Predictions of a model fitted to DFT for possibly hypothetical materials (not simulated directly).

O6 Sr2 Ta1 Y1 (P2₁/c, no. 14), Cl_O | ML-r2SCAN with HSE06 band edges (remark: further charges may be stable) | trap level Et − Ev (+/0) 5.02 eV
La2 Mo2 O7 (P1̄, no. 2), Mg_La | ML-DD-RSH-CAM (remark: further charges may be stable) | trap level Et − Ev (+/0) 0.62 eV
B4 O13 Sr7 (C2/c, no. 15), B_Sr | ML-HSE06 (remark: further charges may be stable) | trap level Et − Ev (+/0) 4.24 eV
BaMg2P2 (P-3m1), interstitial Ba | ML-r2SCAN+rVV10 with HSE06 band edges (remark: further charges may be stable) | trap level Et − Ev (+/0) 1.76 eV
Ca1 O2 (C2/c, no. 15), N_O | ML-r2SCAN with HSE06 band edges (remark: further charges may be stable) | trap level Et − Ev (+/0) 1.49 eV
Cu1 Fe1 O2 (I4̄2d, no. 122), Oᵢ | ML-DD-RSH-CAM (remark: further charges may be stable) | trap level Et − Ev (+/0) 1.03 eV
orthorhombic antiperovskite Ca₃SiO (Pnma, no. 62), P_Si | ML-DD-RSH-CAM (remark: further charges may be stable) | trap level Et − Ev (+/0) 0.60 eV
B1 N1 Te2 Zn2 (Cmc2₁, no. 36), As_B | ML-r2SCAN with HSE06 band edges (remark: further charges may be stable) | trap level Et − Ev (+/0) 0.53 eV
F1 La1 O1 (R3̄m, no. 166), vanadium at the lanthanum position | ML-HSE06 (remark: further charges may be stable) | trap level Et − Ev (+/0) 3.14 eV
In1 O3 Pr1 (Pnma, no. 62), Sn_In | ML-HSE06 (remark: further charges may be stable; 4f levels left out) | trap level Et − Ev (+/0) 4.26 eV
Cu4SiP8 (I41/a), O on P's site | ML-HSE06 (remark: further charges may be stable) | trap level Et − Ev (+/0) 0.93 eV
Cd1 Cl6 Pt1 (R3̄, no. 148), V_Cl | ML-HSE06 (remark: further charges may be stable) | trap level Et − Ev (+/0) 1.06 eV